A fitted model's guesses for materials that may not exist (not calculations)

Formula; Space group; Theory; Remark; Result
manganese aluminum molybdenum oxide MnAl7Mo12O48; P1; ML-PBE0; -; predicted bandgap energy 4.01 eV
trigonal Ho2O2Se (0001)/monoclinic hafnium tritelluride (001) stack; -; ML-r²SCAN+rVV10; this method failed a lab check; work of separation W_sep 0.39 J m⁻²
GdCoAgNO5; P1; ML-HSE06; -; predicted bandgap energy 2.61 eV
Ca5Ti2Mn2In3N11; C2/c; ML-r²SCAN; -; bulk elastic modulus 121 GPa
amorphous Al0.09Ge0.39Te0.52; -; ML-r²SCAN+rVV10; a learned potential made the glass; formation energy E_f -0.03 eV/atom
Nb-Ni-Ga compound NbNiGa; F-43m; ML-HSE06+D3; -; formation enthalpy -0.44 eV/atom
GdGe23O48; C2; ML-r²SCAN; -; formation enthalpy -1.79 eV/atom
IInO4; P31c; ML-G0W0 with spin-orbit coupling; -; predicted bandgap energy 4.21 eV
amorphous Ba0.16Ge0.28Sb0.13Se0.43; -; ML-r²SCAN+rVV10; a learned potential made the glass; mass per unit volume 5.06 g/cm^3
strontium cadmium molybdenum oxide Sr2CdMoO6; P21/c; ML-r²SCAN; -; direction-averaged phonon thermal conductivity of the isotopically pure crystal at 300 K from the Boltzmann transport equation with r2SCAN 2.19 W m⁻¹ K⁻¹
Co0.66La0.17W0.17 glass; -; ML-r²SCAN; a learned potential made the glass; formation energy E_f 0.19 eV/atom
Pb2Sc4HfO12; P-1; ML-r²SCAN; -; electron effective mass 0.69 m0